Please note that all values here are machine-learned estimates of the indicated method's results, not actual calculations or measurements. Some random noise has been added.

Going by surrogate HSE, the Eb for neutral defects (positive means attraction) for the Ta-Cl pair (Ta_Si–Cl_i) in 3C-carborundum (#216) should be 2.3 eV.
What does surrogate r²SCAN+rVV10 give for the relaxed work of separation (impurity left on the energetically preferred surface) of a film of NiAl(110) on FeB-type TiB(101) with a sheet density of 5.8e14 hydrogen atoms per cm² at the interface (remark: this method has passed no lab check, and failed one on pairs that react)? about 1.9 J m⁻².
In the surrogate r²SCAN description of the B_i defect where ZrGe2 (C49) meets Ge(100) (remark: an idealized interface), the bulk-to-interface segregation energy is about -2.9 eV.
In this work, the E_bind (energy released on pairing) for neutral defects for Mo on a lattice site complexed with Pd on a lattice site in germanium at the surrogate HSE level is 0.3 eV.
Property: relaxed work of adhesion; system: W(110) on rock salt-type HfC(001) with 11.7 oxygen atoms per square nanometre where the two meet (remark: this method has passed no lab check, and failed one on pairs that react); surrogate r²SCAN+rVV10 value: 1.1 J m⁻².
For a system consisting of interstitial Cu next to interstitial W in zinc-blende GaP (F-43m), the surrogate HSE binding energy for neutral defects (energy released on pairing) is 0.1 eV.
The surrogate HSE functional places the pair binding energy (neutral pair from neutral constituents, energy cost of separating the pair) for a pair made of a vacancy on the O sublattice and C replacing O in HfO₂ (hafnia) (Pca2₁, orthorhombic) at 2.84 eV.
With surrogate r²SCAN, the minimum segregation energy (interface minus semiconductor interior, at the most favourable site) for the TiAl3/Si(100) heterointerface hosting tin occupying one Si site (remark: an idealized interface) is 0.1 eV.
When Ta5B6 on Si(110) with sulfur occupying one Si site at the interface (remark: an idealized interface) is treated with surrogate r²SCAN, the segregation energy (best interface site versus semiconductor bulk, negative values favour pile-up) is -2.0 eV.
Method: surrogate r²SCAN+rVV10; property: relaxed film-substrate work of separation; structure: Rh(111) on rock salt-type LiF(001) with carbon impurities at 8.1e14 cm⁻² where the two meet (remark: this method failed a lab check: a work of adhesion's change between two substrates); value: about 0.4 J m⁻².
The predicted interfacial work of separation for an overlayer of Pb(111) on B-terminated aluminium diboride-type ZrB2(0001) with carbon at 2.6 atoms per nm² at the buried interface (remark: this method has passed no lab check, and failed one on pairs that react), using surrogate r²SCAN+rVV10, is 1.2 J m⁻².
For interstitial tantalum held at the vacancy-centred CV cluster in diamond cubic Si (Fd-3m), we find the surrogate HSE sequential binding energy (energy with which the preformed neutral cluster holds one further neutral interstitial) to be 4.6 eV.
